{"compound": "CdSe/AlP on InP(001)", "method": "ML-HSE06 + SOC", "remark": "this method failed a lab check", "conduction band lineup (AlP measured from CdSe) [eV]": 0.45}
{"compound": "PdSrO3", "space_group": "R-3c", "method": "ML-r2SCAN", "modulus of rigidity (G) [GPa]": 61}
{"compound": "In2Ti2Zr4Se17", "space_group": "Cc", "method": "ML-r2SCAN+rVV10", "effective hole mass [m0]": 1.65}
{"compound": "silver indium selenide(110)", "space_group": "I-42d", "method": "ML-PBEsol", "ionization energy [eV]": 5.72}
{"compound": "AlCu5", "space_group": "C2/m", "method": "ML-r2SCAN", "bare plasma frequency ωpl [eV]": 8.34}
{"compound": "Al13Co3K2", "space_group": "Pmma", "method": "ML-PBEsol", "modulus of rigidity (G) [GPa]": 37.9}
{"compound": "Mo3LiCsO10", "space_group": "Pnma", "system": "Li vacancy diffusion, ion charge: 1, path: the easiest", "method": "ML-r2SCAN on a learned potential's paths", "migration energy [eV]": 1.19}
{"compound": "Y2PdSnCo", "space_group": "P4/mmm", "method": "ML-r2SCAN", "modulus of rigidity (G) [GPa]": 38.2}